Estimated by a model fitted to DFT

According to ML-estimated r²SCAN, vacancy-assisted diffusion of substitutional B on Zr sites in monoclinic ZrO₂ (charge state -5) has a migration barrier of 2.16 eV.
According to ML-r²SCAN, N migration by the vacancy mechanism in SiC in P63mc (4H, on Si's site, paired with a vacancy of Si, charge +2) has a migration barrier of 6.8 eV.